Approximate values: calculated results with some random noise added.

For a substitutional aluminum dopant complexed with a substitutional aluminum dopant in cubic carbon (Fd-3m), the approximate DFT-HSE06 (+1/0) defect level above the top of the valence band is -0.08 eV.
Here the (−1/−3) defect level above the top of the valence band for a vacancy of Mg next to interstitial H in MgO (Fm-3m) is given by approximate DFT-HSE06 as about 6.6 eV.
Property: (−1/−2) defect level above the top of the valence band; system: a magnesium-for-gallium substitution complexed with a gallium antisite on the arsenic site in zinc-blende gallium arsenide (F-43m); approximate DFT-r2SCAN value: about 1.1 eV.
The entry for a nitrogen-for-oxygen substitution complexed with a lanthanum-for-zirconium substitution in monoclinic zirconia (P2_1/c) (remark: the host may rearrange around La_Zr–N_O(+4)) records the approximate DFT-r2SCAN (+4/+3) defect level above the top of the valence band as -0.15 eV.
